Formula, Theory, Free energy of grain boundary segregation [eV]
Bi-doped Pt at 850 K, ML-r2SCAN meta-GGA, -0.66
Sn-doped Cu at 800 K, ML-r2SCAN meta-GGA, -0.60